compound & symmetry & case & method & result \\
\hline
Co2Pd2Pt5 & P-1 & - & ML-DFT-r2SCAN & rms band velocity at the Fermi level 3.64 ×10⁵ m/s \\
Mn$_3$Fe$_4$V$_6$O$_{24}$ & P$\bar{1}$, no. 2 & (01$\bar{1}$) slab & ML-r2SCAN+U & direction-averaged surface stress (tensile positive) 1.65 N/m \\
RuSb12O20 & P42/mnm & - & ML-DFT-HSE06 & reflectivity below the band gap 0.146 \\
Ca$_{20}$Ga$_6$Si$_3$Ge$_4$Pd$_4$ & Cmmm, no. 65 & - & ML-DFT-r2SCAN & imaginary part of the dielectric constant due to interband transitions at 0.75 eV 17.2 \\
LiTl$_3$InSi$_{26}$Sn & F$\bar{4}$3m, no. 216 & - & ML-DFT-r2SCAN & imaginary part of the dielectric constant due to interband transitions at 0.75 eV 11.5 \\
AuIn$_2$Ga$_2$ & P4/mbm, no. 127 & - & ML-DFT-r2SCAN & optical reflectivity R at 550 nm 82.1 % \\
MgAl$_2$Te$_4$ & I$\bar{4}$, no. 82 & at 300 K & ML-r2SCAN+rVV10 & phonon frequency below which 50% of the heat is carried 33.9 cm^-1 \\
Li$_4$BaN$_2$ & I4$_1$/amd, no. 141 & - & ML-DFT-r2SCAN & electron effective mass in the ab plane 0.35 m_0 \\